# A fitted model's guesses (not simulated directly)

Within ML-r2SCAN+U, Cu$_{2}$FeSc$_{2}$RhO$_{7}$ (space group R3m, rhombohedral) (at 300 K) is found to have a k$_{L}$ (no isotope scattering) of 14.5 W m⁻¹ K⁻¹. Within ML-r2SCAN+rVV10, KCaP$_{3}$O$_{9}$ (space group Pnma, orthorhombic) is found to have an isotopically pure average lattice thermal conductivity at room temperature (r2SCAN, BTE) of 1.09 W m⁻¹ K⁻¹. Sr3Al4Zn2Ga2Ge2N12 (space group Cmc21) was studied in ML-r2SCAN+rVV10, where its isotopically pure average lattice thermal conductivity at room temperature (r2SCAN, BTE) equals 12.1 W m⁻¹ K⁻¹. Within ML-DFT-r2SCAN, ScHO (space group R$\bar{3}$m, rhombohedral) (temperature: 300) is found to have an isotopically pure average lattice thermal conductivity at room temperature (r2SCAN, BTE) of 12.1 W m⁻¹ K⁻¹. BaSr$_{2}$WN$_{4}$ (space group Pbca, orthorhombic) (at 300 K) was studied in ML-DFT-r2SCAN, where its k$_{L}$ (no isotope scattering) equals 1.39 W m⁻¹ K⁻¹. Cr3InAg4Te2Se6 (space group P-1) (temperature: 300) was studied in ML-DFT-r2SCAN, where its isotopically pure average lattice thermal conductivity at room temperature (r2SCAN, BTE) equals 0.80 W m⁻¹ K⁻¹. ZnPtF6 (space group Cc) (at 300 K) was studied in ML-DFT-r2SCAN, where its k$_{L}$ (no isotope scattering) equals 4.2 W m⁻¹ K⁻¹. Hf(SH)N (space group Cmc2$_{1}$, orthorhombic) (temperature: 300) was studied in ML-r2SCAN+rVV10, where its isotopically pure average lattice thermal conductivity at room temperature (r2SCAN, BTE) equals 12.2 W m⁻¹ K⁻¹. Within ML-r2SCAN+rVV10, Sr$_{2}$SnGeAs$_{4}$ (space group I$\bar{4}$, tetragonal) is found to have an isotopically pure average lattice thermal conductivity at room temperature (r2SCAN, BTE) of 0.62 W m⁻¹ K⁻¹. MgZn2N2 (space group P-3m1) was studied in ML-DFT-r2SCAN, where its isotopically pure average lattice thermal conductivity at room temperature (r2SCAN, BTE) equals 3.7 W m⁻¹ K⁻¹. Within ML-DFT-r2SCAN, GdZnSbO (space group P4/nmm, tetragonal) is found to have an isotopically pure average lattice thermal conductivity at room temperature (r2SCAN, BTE) of 3.05 W m⁻¹ K⁻¹. Within ML-DFT-r2SCAN, CuNbS$_{6}$ (space group Cc, monoclinic) (at 300 K) is found to have a k$_{L}$ (no isotope scattering) of 2.62 W m⁻¹ K⁻¹. Within ML-DFT-r2SCAN, BaAgF$_{5}$ (space group P$\bar{1}$, triclinic) (at 300 K) is found to have a k$_{L}$ (no isotope scattering) of 1.11 W m⁻¹ K⁻¹. Within ML-DFT-r2SCAN, Cs$_{3}$AlGe$_{2}$O$_{7}$ (space group P$\bar{1}$, triclinic) (at 300 K) is found to have a k$_{L}$ (no isotope scattering) of 0.93 W m⁻¹ K⁻¹. Ga$_{3}$AlP$_{4}$ (space group P$\bar{4}$3m, cubic) was studied in ML-r2SCAN+rVV10, where its isotopically pure average lattice thermal conductivity at room temperature (r2SCAN, BTE) equals 63 W m⁻¹ K⁻¹. Sr2Al2In2GeS9 (space group R-3) was studied in ML-DFT-r2SCAN, where its isotopically pure average lattice thermal conductivity at room temperature (r2SCAN, BTE) equals 0.90 W m⁻¹ K⁻¹. Within ML-r2SCAN+rVV10, Cs$_{2}$NaLi$_{3}$As$_{2}$ (space group Pm, monoclinic) (temperature: 300) is found to have an isotopically pure average lattice thermal conductivity at room temperature (r2SCAN, BTE) of 1.01 W m⁻¹ K⁻¹. Within ML-DFT-r2SCAN, Li10LaPa3Se14 (space group P2/c) (at 300 K) is found to have a k$_{L}$ (no isotope scattering) of 1.08 W m⁻¹ K⁻¹. RbBa3TaO6 (space group R-3c) was studied in ML-DFT-r2SCAN, where its isotopically pure average lattice thermal conductivity at room temperature (r2SCAN, BTE) equals 2.75 W m⁻¹ K⁻¹. Zn4Te3Se (space group P-4m2) was studied in ML-r2SCAN+rVV10, where its isotopically pure average lattice thermal conductivity at room temperature (r2SCAN, BTE) equals 12.2 W m⁻¹ K⁻¹. SnSb4Te7 (space group P21/m) was studied in ML-r2SCAN+rVV10, where its isotopically pure average lattice thermal conductivity at room temperature (r2SCAN, BTE) equals 0.87 W m⁻¹ K⁻¹. KGaO$_{2}$ (potassium metagallate) (space group Pna2$_{1}$, orthorhombic) was studied in ML-DFT-r2SCAN, where its isotopically pure average lattice thermal conductivity at room temperature (r2SCAN, BTE) equals 2.03 W m⁻¹ K⁻¹. Within ML-DFT-r2SCAN, ScGa3N4 (space group P63mc) is found to have an isotopically pure average lattice thermal conductivity at room temperature (r2SCAN, BTE) of 67 W m⁻¹ K⁻¹. BeIn2Se4 (space group Fd-3m) was studied in ML-r2SCAN+rVV10, where its isotopically pure average lattice thermal conductivity at room temperature (r2SCAN, BTE) equals 3.7 W m⁻¹ K⁻¹. CuCaAlTe$_{3}$ (space group Ibam, orthorhombic) (at 300 K) was studied in ML-r2SCAN+rVV10, where its k$_{L}$ (no isotope scattering) equals 1.14 W m⁻¹ K⁻¹. Within ML-DFT-r2SCAN, DyBi2O4Cl (space group P4/mmm) (at 300 K) is found to have a k$_{L}$ (no isotope scattering) of 6.7 W m⁻¹ K⁻¹. Within ML-r2SCAN+rVV10, K2TaCuS2O2 (space group I4/m) is found to have an isotopically pure average lattice thermal conductivity at room temperature (r2SCAN, BTE) of 1.09 W m⁻¹ K⁻¹. Within ML-DFT-r2SCAN, K$_{4}$CdBi$_{2}$ (space group R$\bar{3}$m, rhombohedral) (temperature: 300) is found to have an isotopically pure average lattice thermal conductivity at room temperature (r2SCAN, BTE) of 0.72 W m⁻¹ K⁻¹. LiSrAs (space group P-6m2) (at 300 K) was studied in ML-r2SCAN+rVV10, where its k$_{L}$ (no isotope scattering) equals 5.4 W m⁻¹ K⁻¹. Within ML-DFT-r2SCAN, Pr$_{2}$Ti$_{2}$O$_{7}$ (praseodymium titanate) (space group P2$_{1}$, monoclinic) is found to have an isotopically pure average lattice thermal conductivity at room temperature (r2SCAN, BTE) of 2.44 W m⁻¹ K⁻¹. Within ML-DFT-r2SCAN, CaHf$_{4}$O$_{9}$ (space group C2/m, monoclinic) is found to have an isotopically pure average lattice thermal conductivity at room temperature (r2SCAN, BTE) of 4.4 W m⁻¹ K⁻¹. Within ML-DFT-r2SCAN, VSi23O48 (space group P1) is found to have an isotopically pure average lattice thermal conductivity at room temperature (r2SCAN, BTE) of 2.80 W m⁻¹ K⁻¹.